- K2Ag2NpTe4 (C2/m): ML-HSE estimated VBM–CBM gap 0.76 eV
- Cs3CuO3 (No. 12): an ML model of an optimally tuned hybrid with spin-orbit coupling estimated VBM–CBM gap 3.42 eV